# Neural-network predictions

[ML-r2SCAN] Ga5InPd [P4/mmm]: unscreened plasma frequency = 7.76 eV
[ML-r2SCAN] PtMo3Sn2Zn12Mg5 [P-6m2]: shear modulus μ = 46.1 GPa
[ML-r2SCAN] InLa4Si [P21/m], (001)-oriented surface: WF = 2.74 eV
[ML-r2SCAN] amorphous Ti66Ca26Fe8 (remark: a learned potential made the glass): formation energy per atom = 0.24 eV per atom
[ML-r²SCAN with hybrid band edges] a-B0.7Hf0.3ON0.43/4H-SiC insulator-semiconductor interface (remark: a learned potential made the glass; this method failed a lab check): conduction band offset (barrier for electrons) = 1.78 eV
[ML-r²SCAN+rVV10 with HSE06 band edges] BiZnSr2P [P21/m], selenium incorporated on the phosphorus sublattice (remark: further charges may be stable): (+/0) level relative to the valence band maximum = 0.75 eV
[ML-r2SCAN] NaS3 [P-421m], (101) surface: ionisation energy = 4.94 eV
[ML-r2SCAN] CrAl2 [Fmmm], (010)-oriented surface: WF = 4.35 eV
[an ML model of the study of a defect (r²SCAN, against HSE06's band edges)] hafnium oxide [P21/c], nitrogen interstitial (remark: further charges may be stable): formation energy of the defect with the Fermi level at mid-gap, under growth conditions that favour it = 5.38 eV
[ML-PBEsol] RuCo2Hf3 [P4/mmm]: bulk elastic modulus = 181 GPa
[ML-LDA] VRhInO6 [Pmmn]: bulk elastic modulus = 201 GPa
[ML-r²SCAN+rVV10] Au3Rb9O2 [P-3m1], (10-10)-oriented surface: surface energy per unit area = 0.21 J/m²
[ML-HSE06 + SOC] AlAs0.4375P0.5625/ZnSe0.8125Te0.1875 on Si0.5Ge0.5(001) (remark: this method failed a lab check): VBO (AlAs0.4375P0.5625 − ZnSe0.8125Te0.1875) = -0.21 eV
[ML-DD-RSH-CAM] zirconium titanate [P2/c], aluminum incorporated on the zirconium sublattice (remark: further charges may be stable): acceptor ionization energy (0/−) = 1.59 eV
[ML-HSE06 + SOC] In0.4375Ga0.5625P0.875Sb0.125/Al0.3125Ga0.6875P on Al0.5Ga0.5P(001) (remark: this method failed a lab check): CBO (Al0.3125Ga0.6875P − In0.4375Ga0.5625P0.875Sb0.125) = 0.08 eV
[ML-r2SCAN] Zn6Fe(CN2)2N3 [I41/a] (remark: without LO-TO splitting): highest-frequency Γ mode without LO–TO splitting = 2077 1/cm
[ML-r²SCAN+rVV10] La5ScSe6 [C2/m]: estimated bandgap = 0.00 eV
[ML-r²SCAN+U] Cr2Sc2SiO7 [P-1], at 300 K: phonon thermal conductivity of the isotopically pure crystal = 4.9 W/m-K
[ML-r2SCAN] Ir4AlTaSc6 [P4/mmm] (remark: without LO-TO splitting): highest-frequency Γ mode without LO–TO splitting = 309 1/cm
[an ML model of a dielectric-dependent hybrid + SOC] K0.5Ag0.5SbO3/PbHfO3 on KNb0.5Sb0.5O3(001) (remark: this method failed a lab check): CBO (PbHfO3 − K0.5Ag0.5SbO3) = 2.37 eV
[ML-r²SCAN+rVV10] amorphous SiO2-Al2O3-B2O3 (molar ratio 73.4:14.6:12) (remark: a learned potential made the glass): E = 63 GPa
[ML-r²SCAN+U] Cu9La2Na7O12 [Pm]: electron effective mass = 1.28 m_e
[ML-r²SCAN+rVV10] amorphous SnO2-SiO2 (38 mol% SiO2, balance SnO2) (remark: a learned potential made the glass): E = 89 GPa
[ML-r²SCAN+U] RhZrAlSrO6 [Pc]: electron effective mass = 2.40 m_e